Estimates for ideal, clean interfaces

| crystal | theory | remark | work of separation W_sep [J/m2] |
|---|---|---|---|
| Pnma Ni3B(001) on Pm-3m YbIn(100) | ML-predicted r2SCAN+rVV10 | - | 3.19 |
| F-43m ScPtSb(110) on I-42d AgInTe2(110) | ML-predicted r2SCAN+rVV10 | - | 1.46 |
| tetragonal Ta2B(101)/hexagonal NiAs(10-11) interface | ML-predicted r2SCAN+rVV10 | - | 4.15 |
| Pd(001) coating on Li3PO4(110) | ML-predicted r2SCAN+rVV10 | this method failed a lab check: a work of adhesion's change between two substrates | 0.63 |
| Y(0001) coating on PbWO4(101) | ML-predicted r2SCAN+rVV10 | this method failed a lab check: a work of adhesion's change between two substrates | 2.09 |
| tetragonal TaO2(100)/cubic CdS(111)B interface | ML-predicted r2SCAN+rVV10 | this method failed a lab check: work of separation | 0.42 |
| orthorhombic Ir2Si(010)/orthorhombic Pd3S(001) interface | ML-predicted r2SCAN+rVV10 | - | 3.11 |
| hexagonal FeSn(10-10)/tetragonal V5Si3(110) interface | ML-predicted r2SCAN+rVV10 | - | 3.05 |
| Cmcm TaB(010) on Pbam Ca2SnO4(010) | ML-predicted r2SCAN+rVV10 | this method failed a lab check: work of separation | 3.71 |
| Fm-3m Ir(110) on Pm-3m ZrIr3(111) | ML-predicted r2SCAN+rVV10 | - | 5.03 |
| cubic LaSb(100)/cubic LaSn3(100) interface | ML-predicted r2SCAN+rVV10 | - | 1.42 |
| B2 TbMg(100)/hexagonal Ru7B3(0001) interface | ML-predicted r2SCAN+rVV10 | - | 4.36 |
| hexagonal TiSe(10-10)/cubic Mg2Ge(110) interface | ML-predicted r2SCAN+rVV10 | this method failed a lab check: work of separation | 0.8 |
| orthorhombic BaPd(010)/tetragonal CoPt(101) interface | ML-predicted r2SCAN+rVV10 | - | 1.96 |
| L12 NbIr3(111)/L12 HfIr3(100) interface | ML-predicted r2SCAN+rVV10 | - | 5.56 |
| tetragonal Ta3B2(100)/c-BN(110) interface | ML-predicted r2SCAN+rVV10 | this method failed a lab check: work of separation | 2.16 |
| Ni(001) coating on NbC(001) | ML-predicted r2SCAN+rVV10 | this method has passed no lab check, and failed one on pairs that react | 3.39 |
| tetragonal YSi2(001)/orthorhombic SrRuO3(010) interface | ML-predicted r2SCAN+rVV10 | - | 3.05 |
| Ca(111) coating on CaF2(110) | ML-predicted r2SCAN+rVV10 | this method failed a lab check: a work of adhesion's change between two substrates | 0.63 |
| rutile RuO2(100)/tetragonal Hf2Si(001) interface | ML-predicted r2SCAN+rVV10 | - | 5.46 |
| Im-3m Li(100) on Pbam Y4C5(100) | ML-predicted r2SCAN+rVV10 | - | 1.57 |
| Sn(100) coating on Ti-terminated TiB2(0001) | ML-predicted r2SCAN+rVV10 | this method has passed no lab check, and failed one on pairs that react | 3.61 |
| R3m NiS(02-21) on Imma Ca3GeO(121) | ML-predicted r2SCAN+rVV10 | this method failed a lab check: work of separation | 1.78 |
| CoAl(110) coating on CoSi(001) | ML-predicted r2SCAN+rVV10 | this method has passed no lab check, and failed one on pairs that react | 3.6 |
| hexagonal Co(0001)/cubic BAs(111)A interface | ML-predicted r2SCAN+rVV10 | this method failed a lab check: work of separation | 3.13 |
| P4/mmm CoPt(001) on Pm-3m SrMnO3(111) | ML-predicted r2SCAN+rVV10 | this method failed a lab check: work of separation | 2.62 |
| trigonal Ta2C(0001)/hcp Os(0001) interface | ML-predicted r2SCAN+rVV10 | - | 6.34 |
| cubic RbCl(100)/orthorhombic LiC(011) interface | ML-predicted r2SCAN+rVV10 | - | 0.31 |
| cubic Cs2PtCl6(111)/hexagonal MnTe(0001) interface | ML-predicted r2SCAN+rVV10 | - | 0.18 |
| hexagonal Hf3Al3C5(0001)/orthorhombic Y4C5(010) interface | ML-predicted r2SCAN+rVV10 | - | 2.71 |
| cubic HfRu(111)/orthorhombic Cu3Sn(100) interface | ML-predicted r2SCAN+rVV10 | - | 3.54 |
| fcc Rh(111)/monoclinic Ta2O5(100) interface | ML-predicted r2SCAN+rVV10 | this method failed a lab check: work of separation | 1.56 |